Estimates for ideal, clean interfaces

bcc W (111)/TaS$_{2}$ (0001) junction; ML-r2SCAN+rVV10; work of separation 2.42 J/m²
PtGe (001)/ZrRu (100) junction; ML-r2SCAN+rVV10; work of separation 3.65 J/m²
Fd-3m YRh2(100) on F-43m BN(100); ML-r2SCAN+rVV10 (remark: this method failed a lab check: work of separation); work of separation 3.32 J/m²
Al (100)/RbYS$_{2}$ (10$\bar{1}$1) junction; ML-r2SCAN+rVV10 (remark: this method failed a lab check: work of separation); work of separation 0.31 J/m²
orthorhombic BaTiO$_{3}$ (010)/perovskite CaSnO$_{3}$ (001) junction; ML-r2SCAN+rVV10; work of separation 2.72 J/m²
TiRu (100)/InSb (110) junction; ML-r2SCAN+rVV10 (remark: this method failed a lab check: work of separation); work of separation 2.57 J/m²
LaBi (100)/ScPd$_{3}$ (110) junction; ML-r2SCAN+rVV10; work of separation 2.18 J/m²
Pm-3m HoRh(110) on F-43m InSb(100); ML-r2SCAN+rVV10 (remark: this method failed a lab check: work of separation); work of separation 1.94 J/m²
Co$_{2}$MnSi (111)/ZrTe$_{5}$ (010) junction; ML-r2SCAN+rVV10; work of separation 1.86 J/m²
Cu (111)/SrCuAs (0001) junction; ML-r2SCAN+rVV10 (remark: this method failed a lab check: work of separation); work of separation 1.15 J/m²
I4/mcm Ir3Si(110) on R3c Ag3AsSe3(11-20); ML-r2SCAN+rVV10 (remark: this method failed a lab check: work of separation); work of separation 2.31 J/m²
P-3m1 Ta2C(0001) on Im-3m Ra(100); ML-r2SCAN+rVV10; work of separation 1.4 J/m²
Zn$_{2}$SnO$_{4}$ (010) [spinel (110)]/cubic CdS (110) junction; ML-r2SCAN+rVV10; work of separation 1.4 J/m²
CoAl(110) on Ni2B(101) (CuAl2 structure); ML-r2SCAN+rVV10 (remark: this method has passed no lab check, and failed one on pairs that react); work of separation 4.24 J/m²
TiRe (110)/CaO (100) junction; ML-r2SCAN+rVV10 (remark: this method failed a lab check: work of separation); work of separation 1.25 J/m²
HfSi (210)/MgSb$_{2}$O$_{6}$ (001) junction; ML-r2SCAN+rVV10 (remark: this method failed a lab check: work of separation); work of separation 3.43 J/m²